Machine-learning estimates, not calculations

When wurtz-stannite AgCd2GaS4(010) covered by rhombohedral NaYS2(0001) is calculated with estimated r2SCAN+rVV10, the work of separation is 0.64 J/m².
We ran estimated r2SCAN+rVV10 on Pnma ZrPtGe(001) on Pm-3m CuAu3(100) and found that its work of separation is 3.07 J/m².
We ran estimated r2SCAN+rVV10 on Sc(0001) on PdSi(111) (MnP structure) (remark: this method has passed no lab check, and failed one on pairs that react) and found that its work of separation is 3.58 J/m².
We ran estimated r2SCAN+rVV10 on tetragonal ZnGa2Te4(001) covered by rock-salt InTe(100) (remark: this method failed a lab check: work of separation) and found that its work of separation is 0.68 J/m².
We ran estimated r2SCAN+rVV10 on P63/mmc Ta2AlC(0001) on Fm-3m Rb2Se(111) (remark: this method failed a lab check: work of separation) and found that its work of separation is 0.44 J/m².
We ran estimated r2SCAN+rVV10 on tetragonal Nb3B2(100) covered by 413 MAX phase AlTi4N3(0001) and found that its work of separation is 4.87 J/m².
We ran estimated r2SCAN+rVV10 on orthorhombic Si2N2O(110) covered by trigonal Ta2C(10-10) (remark: this method failed a lab check: work of separation) and found that its work of separation is 3.2 J/m².
We ran estimated r2SCAN+rVV10 on tetragonal Cu2HgGeS4(110) covered by cubic CaF2(110) and found that its work of separation is 0.42 J/m².
When tetragonal CsN3(110) covered by hexagonal LiPd(0001) is calculated with estimated r2SCAN+rVV10 (remark: this method failed a lab check: work of separation), the work of separation is 0.27 J/m².
When Ccce AuSn4(010) on R-3m LiRhO2(10-14) is calculated with estimated r2SCAN+rVV10 (remark: this method failed a lab check: work of separation), the work of separation is 1.39 J/m².
We ran estimated r2SCAN+rVV10 on rhombohedral ZnPtF6(01-12) covered by tetragonal SrCu2O2(100) and found that its work of separation is 1.11 J/m².
We ran estimated r2SCAN+rVV10 on P63/mmc Mg(10-11) on P21/c Ca3WO6(10-1) (remark: this method failed a lab check: work of separation) and found that its work of separation is 1.35 J/m².
When trigonal BaMg2Bi2(0001) covered by cubic InAs(110) is calculated with estimated r2SCAN+rVV10, the work of separation is 0.71 J/m².
When monoclinic Cu2GeS3(010) covered by tetragonal SrGa4(112) is calculated with estimated r2SCAN+rVV10 (remark: this method failed a lab check: work of separation), the work of separation is 1.06 J/m².
We ran estimated r2SCAN+rVV10 on L21 Co2FeGa(111) covered by hexagonal Ru(0001) and found that its work of separation is 4.82 J/m².
When FeB-type ZrGe(001) covered by cubic ScAl3(100) is calculated with estimated r2SCAN+rVV10, the work of separation is 2.19 J/m².
We ran estimated r2SCAN+rVV10 on hexagonal AlN(10-10) covered by cubic Sr3SnO(100) (remark: this method failed a lab check: work of separation) and found that its work of separation is 1.78 J/m².
When Zr(0001) on OsB2(110) (ruthenium diboride structure) is calculated with estimated r2SCAN+rVV10 (remark: this method has passed no lab check, and failed one on pairs that react), the work of separation is 5.07 J/m².
We ran estimated r2SCAN+rVV10 on cubic ScAl3(100) covered by tetragonal Mo2B(211) and found that its work of separation is 3.94 J/m².
We ran estimated r2SCAN+rVV10 on CuPd(110) on TaSi2(11−21) (C40 structure) (remark: this method has passed no lab check, and failed one on pairs that react) and found that its work of separation is 3.69 J/m².
When CuAu(101) on KCl(001) (rock salt structure) is calculated with estimated r2SCAN+rVV10 (remark: this method failed a lab check: a work of adhesion's change between two substrates), the work of separation is 0.39 J/m².
We ran estimated r2SCAN+rVV10 on tetragonal Zr3GeO8(001) covered by cubic AcH2(111) (remark: this method failed a lab check: work of separation) and found that its work of separation is 1.93 J/m².
When tetragonal InGaSb2(001) [zincblende (100)] covered by hexagonal TaB2(10-12) is calculated with estimated r2SCAN+rVV10 (remark: this method failed a lab check: work of separation), the work of separation is 2.32 J/m².
When cubic ZnSe(110) covered by antifluorite Na2Te(110) is calculated with estimated r2SCAN+rVV10, the work of separation is 0.45 J/m².